These calculated values have been blurred a little, so none is exact.

The approximate HSE06 hybrid DFT functional places the binding energy (positive if they attract) (Fermi level at mid-gap) for substitutional chlorine on the tellurium site paired with a cadmium-site vacancy in CdTe at about 1.13 eV.
In approximate HSE06 hybrid DFT, the binding energy (positive if they attract) (Fermi level at the conduction band's bottom) associated with substitutional chlorine on the tellurium site paired with substitutional chlorine on the tellurium site in ZnTe (remark: the host may rearrange around Cl_Te–Cl_Te(-2); the host may rearrange around Cl_Te(-1)) is -0.25 eV.
Checked the approximate HSE06 hybrid DFT binding energy (positive if they attract) (Fermi level at the host's own trapped hole's level) for La on Hf's site next to La on Hf's site in monoclinic HfO2 (P21/c) (remark: the host may rearrange around La_Hf–La_Hf(+1); a lower state of La_Hf–La_Hf(+1) may be missing; the host may rearrange around La_Hf(+2)) and got about 0.94 eV.
The approximate HSE06 hybrid DFT value of the binding energy (positive if they attract) (Sc_Zr(-1) + Si_Zr(-2) → Sc_Zr–Si_Zr(-3)) for substitutional scandium on the zirconium site paired with substitutional silicon on the zirconium site in baddeleyite (ZrO2) (remark: some electrons of Sc_Zr–Si_Zr(-3) may be the host's own; some electrons of Si_Zr(-2) may be the host's own) is about 0.39 eV.
